At the ML-r2SCAN+U+rVV10 level, Cs3RbPu2Br9 [C2/m] shows an estimated band gap Eg of 0.00 eV. At the ML-r2SCAN+rVV10 level, Ru22H36CdN6O10S4 [P-1] shows an estimated band gap Eg of 0.46 eV. At the ML-r2SCAN+rVV10 level, CsInSnSe4 [P21] shows an estimated band gap Eg of 2.05 eV. According to ML-r²SCAN, Y3SnPo3Rh3Se14 [P21/c] has an estimated band gap Eg of 0.49 eV.